Predictions of a model fitted to DFT for real and hypothetical materials (not first-principles results).

Crystal	Space group	Theory	Formation energy [eV/atom]
MoRe4C3	P-6m2	ML-r2SCAN meta-GGA	-0.1
YIn3S6	P21/m	ML-r2SCAN meta-GGA	-1.2